junction between Zn₀.₄₃₇₅Cd₀.₅₆₂₅S₀.₅₆₂₅Te₀.₄₃₇₅ and Ga₀.₆₂₅In₀.₃₇₅As, pseudomorphic on AlSb(001) by ML-HSE06+SOC (remark: this method failed a lab check) → CBO (second layer relative to the first layer) -0.7 eV
Al0.8125Ga0.1875P/GaAs0.0625P0.3125Sb0.625 on GaAs(110) by ML-HSE06+SOC (remark: this method failed a lab check) → CBO (second layer relative to the first layer) 0.2 eV
GaAs/AlAs0.625Sb0.375 on GaAs(001) by ML-HSE06+SOC (remark: this method failed a lab check) → CBO (second layer relative to the first layer) 0.0 eV
junction between InP₀.₅₆₂₅As₀.₄₃₇₅ and GaSb₀.₆₈₇₅As₀.₃₁₂₅, pseudomorphic on InAs(001) by ML-HSE06+SOC (remark: this method failed a lab check) → CBO (second layer relative to the first layer) 0.3 eV
junction between GaP₀.₃₁₂₅As₀.₆₈₇₅ and Sn₀.₁₂₅Ge₀.₈₇₅, pseudomorphic on In₀.₃₁₂₅Ga₀.₆₈₇₅As₀.₅P₀.₅(001) by ML-HSE06+SOC (remark: this method failed a lab check) → CBO (second layer relative to the first layer) -0.3 eV
junction between Ga₀.₇₅In₀.₂₅As and In₀.₁₈₇₅Al₀.₅₆₂₅Ga₀.₂₅As, pseudomorphic on Ge(110) by ML-HSE06+SOC (remark: this method failed a lab check) → CBO (second layer relative to the first layer) 0.4 eV
junction between GaP₀.₈₁₂₅As₀.₁₈₇₅ and Ga₀.₀₆₂₅Al₀.₉₃₇₅As, pseudomorphic on InP(001) by ML-HSE06+SOC (remark: this method failed a lab check) → CBO (second layer relative to the first layer) 0.2 eV
GaAs0.9375P0.0625/In0.3125Ga0.6875As0.75Sb0.25 on GaAs(001) by ML-HSE06+SOC (remark: this method failed a lab check) → CBO (second layer relative to the first layer) -0.2 eV
In0.25Ga0.75P/In0.125Al0.875As0.9375P0.0625 on In0.25Ga0.75P(001) by ML-HSE06+SOC (remark: this method failed a lab check) → CBO (second layer relative to the first layer) -0.4 eV
junction between Mg₀.₆₈₇₅Hg₀.₃₁₂₅Se and CdSe, pseudomorphic on InP(001) by ML-HSE06+SOC (remark: this method failed a lab check) → CBO (second layer relative to the first layer) -0.3 eV
junction between CdTe₀.₆₂₅S₀.₃₇₅ and Zn₀.₃₁₂₅Cd₀.₆₈₇₅Se₀.₁₂₅Te₀.₈₇₅, pseudomorphic on InSb(110) by ML-HSE06+SOC (remark: this method failed a lab check) → CBO (second layer relative to the first layer) 0.3 eV
Al0.125Ga0.875As/GaP0.5625Sb0.4375 on GaAs(110) by ML-HSE06+SOC (remark: this method failed a lab check) → CBO (second layer relative to the first layer) 0.1 eV
junction between In₀.₃₇₅Ga₀.₆₂₅P₀.₁₂₅Sb₀.₈₇₅ and Ga₀.₆₈₇₅In₀.₃₁₂₅Sb, pseudomorphic on CdTe(001) by ML-HSE06+SOC (remark: this method failed a lab check) → CBO (second layer relative to the first layer) 0.1 eV
Si0.6875Ge0.25Sn0.0625/Si on Si0.5Ge0.5(001) by ML-HSE06+SOC (remark: this method failed a lab check) → CBO (second layer relative to the first layer) -0.3 eV
junction between Ga₀.₈₇₅In₀.₁₂₅As and Ga₀.₄₃₇₅Al₀.₅₆₂₅As, pseudomorphic on InP(001) by ML-HSE06+SOC (remark: this method failed a lab check) → CBO (second layer relative to the first layer) 0.6 eV
junction between AlSb₀.₃₁₂₅As₀.₆₈₇₅ and Al₀.₆₈₇₅In₀.₃₁₂₅As, pseudomorphic on InP(001) by ML-HSE06+SOC (remark: this method failed a lab check) → CBO (second layer relative to the first layer) 0.0 eV
junction between In₀.₇₅Ga₀.₂₅As₀.₅Sb₀.₅ and In₀.₈₇₅Ga₀.₁₂₅As₀.₅P₀.₅, pseudomorphic on In₀.₂₅Al₀.₇₅As(001) by ML-HSE06+SOC (remark: this method failed a lab check) → CBO (second layer relative to the first layer) -0.1 eV
junction between In₀.₅₆₂₅Ga₀.₄₃₇₅As₀.₁₈₇₅P₀.₈₁₂₅ and Mg₀.₆₂₅Zn₀.₃₇₅Se, pseudomorphic on InP(001) by ML-HSE06+SOC (remark: this method failed a lab check) → CBO (second layer relative to the first layer) 0.5 eV
Ge/Hg0.25Zn0.75S0.5Se0.5 on Ge(110) by ML-HSE06+SOC (remark: this method failed a lab check) → CBO (second layer relative to the first layer) -0.3 eV
junction between Ga₀.₂₅Al₀.₇₅N and In₀.₃₁₂₅Al₀.₃₁₂₅Ga₀.₃₇₅N, pseudomorphic on GaN(101̄0) by ML-HSE06+SOC (remark: this method failed a lab check) → CBO (second layer relative to the first layer) -1.2 eV
junction between GaP₀.₁₈₇₅As₀.₈₁₂₅ and GaP₀.₄₃₇₅As₀.₅₆₂₅, pseudomorphic on GaAs₀.₂₅P₀.₇₅(001) by ML-HSE06+SOC (remark: this method failed a lab check) → CBO (second layer relative to the first layer) 0.1 eV
junction between Ga₀.₉₃₇₅In₀.₀₆₂₅As and In₀.₀₆₂₅Al₀.₁₂₅Ga₀.₈₁₂₅P, pseudomorphic on GaP₀.₄₃₇₅Sb₀.₅₆₂₅(001) by ML-HSE06+SOC (remark: this method failed a lab check) → CBO (second layer relative to the first layer) 0.2 eV
junction between Al₀.₇₅In₀.₂₅N and Ga₀.₅Al₀.₅N, pseudomorphic on GaN(0001) by ML-HSE06+SOC (remark: this method failed a lab check) → CBO (second layer relative to the first layer) 0.5 eV
junction between Zn₀.₃₇₅Cd₀.₆₂₅S₀.₁₈₇₅Se₀.₈₁₂₅ and GaSb₀.₄₃₇₅As₀.₅₆₂₅, pseudomorphic on InP(001) by ML-HSE06+SOC (remark: this method failed a lab check) → CBO (second layer relative to the first layer) 0.3 eV
junction between Ga₀.₅₆₂₅In₀.₄₃₇₅As and MgSe, pseudomorphic on CdSe(001) by ML-HSE06+SOC (remark: this method failed a lab check) → CBO (second layer relative to the first layer) 1.2 eV
junction between Ge and Ge₀.₆₈₇₅Si₀.₃₁₂₅, pseudomorphic on Ge₀.₉₃₇₅Sn₀.₀₆₂₅(001) by ML-HSE06+SOC (remark: this method failed a lab check) → CBO (second layer relative to the first layer) -0.1 eV
junction between Si and Ge₀.₅₃₁₂₅Si₀.₄₆₈₇₅, pseudomorphic on GaAs(001) by ML-HSE06+SOC (remark: this method failed a lab check) → CBO (second layer relative to the first layer) 0.5 eV
Al0.1875Ga0.8125N/Mg0.125Zn0.875O on GaN(0001) by ML-HSE06+SOC (remark: this method failed a lab check) → CBO (second layer relative to the first layer) -0.4 eV
junction between Cd₀.₉₃₇₅Hg₀.₀₆₂₅S and InAs, pseudomorphic on InP(001) by ML-HSE06+SOC (remark: this method failed a lab check) → CBO (second layer relative to the first layer) -0.2 eV
junction between Al₀.₃₇₅Ga₀.₆₂₅As₀.₃₁₂₅P₀.₃₇₅Sb₀.₃₁₂₅ and Al₀.₉₃₇₅In₀.₀₆₂₅As, pseudomorphic on GaAs(001) by ML-HSE06+SOC (remark: this method failed a lab check) → CBO (second layer relative to the first layer) -0.2 eV
junction between AlAs and GaP₀.₈₇₅As₀.₁₂₅, pseudomorphic on GaP(001) by ML-HSE06+SOC (remark: this method failed a lab check) → CBO (second layer relative to the first layer) 0.5 eV
junction between Al₀.₉₃₇₅In₀.₀₆₂₅As and Mg₀.₁₈₇₅Zn₀.₈₁₂₅Se, pseudomorphic on InP(001) by ML-HSE06+SOC (remark: this method failed a lab check) → CBO (second layer relative to the first layer) -0.2 eV